Surrogate-model predictions

compound  functional  remark  result
NbSe2(0001)/Ag3Sn(100) interface  ML-predicted r²SCAN+rVV10  -  work of interfacial separation 0.9 J/m2
MoSi-terminated Mo3Si(001) with an Al(001) overlayer  ML-predicted r²SCAN+rVV10  this method has passed no lab check, and failed one on pairs that react  work of separation (WoS) 2.96 J/m2
P63/m Nb3Te4(10-10) on P-31m Ta2N(11-2-1)  ML-predicted r²SCAN+rVV10  -  work of interfacial separation 1.87 J/m2
BaS3(100)/cubic CdS(111)A interface  ML-predicted r²SCAN+rVV10  -  work of interfacial separation 0.84 J/m2
ZnSiAs2(110)/InGaP2(112) [zincblende (110)] interface  ML-predicted r²SCAN+rVV10  -  work of interfacial separation 1.8 J/m2
P-3m1 Ni2In3(10-10) on I41/amd NbBO4(110)  ML-predicted r²SCAN+rVV10  this method failed a lab check: work of separation  work of interfacial separation 1.13 J/m2
Fm-3m Mg2Ge(111) on Pnma MoO3(100)  ML-predicted r²SCAN+rVV10  -  work of interfacial separation 1.34 J/m2
LaMg3(111)/Li2AgSb(110) interface  ML-predicted r²SCAN+rVV10  this method failed a lab check: work of separation  work of interfacial separation 1.4 J/m2
TaSb2(20-1)/Tm(10-10) interface  ML-predicted r²SCAN+rVV10  -  work of interfacial separation 2.6 J/m2
La2SiO5(−101) with a Pb(001) overlayer  ML-predicted r²SCAN+rVV10  this method failed a lab check: a work of adhesion's change between two substrates  work of separation (WoS) 0.43 J/m2
Na2O(110)/Ca3SiO(100) interface  ML-predicted r²SCAN+rVV10  -  work of interfacial separation 1.31 J/m2
NbAs2(20-1)/PtSn(10-10) interface  ML-predicted r²SCAN+rVV10  -  work of interfacial separation 1.56 J/m2
PrScO3(001)/SiGe(110) interface  ML-predicted r²SCAN+rVV10  -  work of interfacial separation 1.67 J/m2
Cu3Au(111)/CdAs2(100) interface  ML-predicted r²SCAN+rVV10  this method failed a lab check: work of separation  work of interfacial separation 1.5 J/m2
P4/mmm TiAlN2(001) [rock salt (100)] on P63/mmc AgAlO2(10-10)  ML-predicted r²SCAN+rVV10  this method failed a lab check: work of separation  work of interfacial separation 2.1 J/m2
Pt2Si3(0001)/LuTaO4(010) interface  ML-predicted r²SCAN+rVV10  this method failed a lab check: work of separation  work of interfacial separation 1 J/m2